Estimates for ideal, clean interfaces

{"compound": "CuBSe2(101) (I-42d)/calcium fluoride (110) (Fm-3m) interface", "method": "ML-r²SCAN+rVV10", "ideal work of separation (W_sep) [J/m2]": 0.47}
{"compound": "B-ended niobium diboride (0001) (aluminium diboride structure)–hafnium(0001) interface", "method": "ML-r²SCAN+rVV10", "remark": "this method has passed no lab check, and failed one on pairs that react", "separation work [J/m2]": 7.2}
{"compound": "lanthanum tristannide (100) (Pm-3m)/NaRhO2(10-14) (R-3m) interface", "method": "ML-r²SCAN+rVV10", "remark": "this method failed a lab check: work of separation", "ideal work of separation (W_sep) [J/m2]": 1.9}
{"compound": "Nb5Se4(100) (I4/m)/CoSn(10-10) (P6/mmm) interface", "method": "ML-r²SCAN+rVV10", "ideal work of separation (W_sep) [J/m2]": 1.13}